Surrogate-model predictions

wurtzite AlN, Co atom at an interstitial site beside a Sn atom occupying an Al site by estimated HSE06 (remark: shallow levels aren't counted) => energy of the +1/0 transition below the conduction band bottom 2.01 eV
ZnS, W_Zn + V_Zn complex carrying total charge +2, zinc-blende by ML-estimated r2SCAN => energy barrier for diffusion (excluding formation) 2.08 eV
wurtzite GaN, complex of the Hf_Ga substitutional defect and an interstitial Be atom at nearest-neighbour separation by ML-predicted HSE06 => binding energy (positive if they attract) (Fermi level at the conduction band's bottom) -0.18 eV
β-Ga2O3, S substituting for O as a nearest neighbour of the Cr_i defect by ML-HSE06 (remark: shallow levels aren't counted) => transition level above valence band (+4/+3) 1.02 eV
α-Al2O3 in R-3c, first-neighbour pair formed by C at a site normally held by Al and K at an interstitial site by ML-predicted HSE06 (remark: shallow levels aren't counted) => (+2/+1) level measured from the valence band maximum 4.32 eV
CdTe in F-43m, Pd migration by the interstitial mechanism, zinc-blende, charge +2 by ML-HSE06 => kinetic barrier to long-range diffusion 0.71 eV
monoclinic ZrO2, W replacing a Zr atom beside substitutional Hf on the Zr sublattice by ML-HSE06 => binding energy with the Fermi level at mid-gap 0.05 eV
InGaZnO4 in P2/m, complex of substitutional La on the Zn sublattice and a Li_Zn substitution, an ordered alloy by surrogate HSE06 (remark: shallow levels aren't counted) => transition level above valence band (+1/0) 0.32 eV
W, B_W + V_W complex, bcc by surrogate r2SCAN => activation energy for migration 1.85 eV
β-Si3N4, H_i defect in the first coordination shell of the In-on-Si substitution by surrogate HSE06 => binding energy for E_F pinned at mid-gap 1 eV
rock-salt MgO, K at a site normally held by Mg next to the Cl_i defect by ML-predicted HSE06 => binding energy (positive if they attract) (K_Mg(0) + Cl_i(+1) → K_Mg–Cl_i(+1)) 0.68 eV
argutite (GeO2), single Fe atom replacing Ge and N at a site normally held by O on neighbouring sites by ML-estimated HSE06 => fixed-charge binding energy for Fe_Ge(-1) + N_O(-1) → Fe_Ge–N_O(-2) -0.71 eV